Task: estimate the ML-PBEsol result for the (100) surface plane of lithium cobalt germanide (Li2CoGe) in F-43m.
Answer: surface energy 1.0 J/m2

Q: What does ML-r²SCAN give for CaBrF5 (001) in P2_1/m?
A: The surface energy is 0.2 J/m2.

Task: estimate the ML-r²SCAN result for Y5SiB2 (112) in I4/mcm.
Answer: surface energy 1.1 J/m2

Task: estimate the ML-r2SCAN+rVV10 result for the (100) surface plane of lanthanum thorium chromium telluride (La4ThCrTe4) in I4/m.
Answer: surface energy 0.8 J/m2

Task: estimate the ML-r2SCAN+rVV10 result for the (010) surface of Li7SbTe2 in Imm2.
Answer: surface energy 0.4 J/m2

Q: What does ML-r²SCAN give for the (001) surface plane of gadolinium ytterbium vanadium oxide (GdYbV2O8) in I-4m2?
A: The surface energy is 0.8 J/m2.

Task: estimate the ML-r²SCAN result for the (100) surface plane of strontium gold oxide (SrAu2O2) in I4_1/amd.
Answer: surface energy 0.7 J/m2

Q: What does ML-r²SCAN give for Y3Zr18P3Pb6N14 (001) in P4/n?
A: The surface energy is 0.2 J/m2.